A fitted model's guesses for possibly hypothetical materials (not simulated directly).

Within ML-r²SCAN, a Cu2CeGe2(103) slab (I4/mmm, #139) is found to have a ΔE_H2O* (r2SCAN) of -0.72 eV. Within an ML model of the study of adsorption in HSE06+D4 (starting from r2SCAN's structures), a NaTaS4(001) slab (Pm, #6) is found to have a F* adsorption energy ΔE_ads (hybrid DFT, HSE06+D4) of 0.82 eV. Within an ML model of the study of adsorption in HSE06 (starting from r2SCAN's structures), the (10-11) surface of Sc2Si9C9O4 (P3m1) is found to have a ΔE_H* (HSE06) of -1.39 eV. Within ML-RPBE, a Bi2PtPr(001) slab (P4/nmm, #129) is found to have a N adsorption energy (RPBE) of 0.73 eV. a Fe2Ni20MoB6(111) slab (F-43m, #216) was studied in an ML model of the study of adsorption in HSE06 (starting from r2SCAN+rVV10's structures), where its ΔE_O* (HSE06) equals -0.29 eV. a Ni4ZrSe2(111) slab (P4_2/mnm, #136) was studied in ML-r²SCAN, where its ΔE_CO* (r2SCAN) equals -2.05 eV. Within ML-RPBE, an AuCuBa(10-12) slab (P6_3/mmc, #194) is found to have a N adsorption energy (RPBE) of 0.89 eV. Within an ML model of the study of adsorption in HSE06 (starting from r2SCAN's structures), the (111) surface of Sc4Co16BiS (Amm2) is found to have a ΔE_S* (HSE06) of -2.69 eV. a TiZr4N2(010) slab (Cmcm, #63) was studied in ML-RPBE, where its H adsorption energy (RPBE) equals -0.97 eV. The (20-1) surface of CsPt2P2 (C2/m) was studied in ML-r²SCAN, where its ΔE_F* (r2SCAN) equals -1.33 eV. an In8Mn8RuNi7Mg8(101) slab (I-4m2, #119) was studied in ML-RPBE, where its N adsorption energy (RPBE) equals -0.72 eV. Within ML-r²SCAN, the (101) surface of CsNa(SH)2 (I4/m) is found to have a ΔE_CH3* (r2SCAN) of 1.73 eV. an Y3PSe3(001) slab (P2_1/m, #11) was studied in ML-RPBE, where its H adsorption energy (RPBE) equals 0.75 eV. a HgSn3Ti12C2N6(112) slab (P4/nmm, #129) was studied in ML-RPBE, where its N adsorption energy (RPBE) equals -1.18 eV. a NiZn11AlLa3Sr(1110) slab (I-4m2, #119) was studied in ML-RPBE, where its O adsorption energy (RPBE) equals -1.77 eV. Within ML-BEEF-vdW, on RPBE's structures, a CoY(010) slab (Cmcm, #63) is found to have an energy of adsorption E_ad of oxygen at the BEEF-vdW level of -2.32 eV.